Approximate values from a learned model for real and hypothetical materials (not calculations)

formula & symmetry & case & theory & remark & result \\
\hline
hexagonal TlZn4In7Se4S12 & P-62m, hexagonal & - & ML-r2SCAN+rVV10 & - & effective mass of electrons 0.17 mₑ \\
tetragonal Si4Ge9 & I4_1, tetragonal & Te_{Si} & ML-r2SCAN with HSE06 band edges & further charges may be stable & (0/+1) CTL above the VBM 0.8 eV \\
orthorhombic La4Te3S3 & Pmc2_1, orthorhombic & - & ML-DFT (r2SCAN) & - & optical dielectric constant calculated with r2SCAN 9 \\
hexagonal LaPtNi & P-62m, hexagonal & - & ML-DFT (r2SCAN) & - & Drude plasma energy ħΩ_p 2.8 eV \\
orthorhombic Cs4MgBi2 & Pbca, orthorhombic & at 300 K & ML-r2SCAN+rVV10 & - & isotopically pure κ_ph 0.29 W/m·K \\
In0.0625Al0.9375P/Al0.9375Ga0.0625As interface, strained to GaAs (001) & - & - & ML-HSE06 + SOC & this method failed a lab check & conduction band step from In0.0625Al0.9375P to Al0.9375Ga0.0625As 0.4 eV \\
Nb2AlC contact on BeTe(001) & - & - & ML-DFT (r2SCAN) & - & areal energy density of the interface 0.7 J/m^2 \\
Mg66N23O11 glass (ρ = 2.877 g/cm³) & - & - & ML-r2SCAN+rVV10 & a learned potential made the glass & elastic modulus (E) 137 GPa \\
monoclinic LaBr2Cl(001) & Pm, monoclinic & - & ML-r2SCAN+rVV10 & - & surface energy 0.2 J/m^2 \\
glaserite-type Rb3Lu(PO4)2 & - & - & ML-DFT (r2SCAN) & - & effective mass of electrons 0.5 mₑ \\
rhombohedral La3FeBi(10-14) & R3m, rhombohedral & - & an ML model of the study of adsorption in HSE06+D4 (starting from r2SCAN+rVV10's structures) & - & HSE06-D4 adsorption energy of COOH -2.7 eV \\
monoclinic K4Ti4OI12(100) & Cm, monoclinic & - & ML-DFT (r2SCAN) & - & surface energy 0.0 J/m^2 \\